Predictions of a model fitted to DFT for known or invented materials (not calculations)

With ML-HSE06 with spin–orbit coupling, we obtain for the aluminum phosphide/Al0.625Ga0.375As0.6875P0.3125 interface (substrate: AlAs0.6875P0.3125(001)) (remark: this method failed a lab check) a barrier height for holes going from AlP to Al0.625Ga0.375As0.6875P0.3125 of -0.5 eV.

Calculations on the Zn0.4375Mg0.5625Se/MgSe0.9375Te0.0625 interface (substrate: InAs0.9375Sb0.0625(001)) with ML-HSE06 with spin–orbit coupling (remark: this method failed a lab check) yield a barrier height for holes going from Zn0.4375Mg0.5625Se to MgSe0.9375Te0.0625 of 0.2 eV.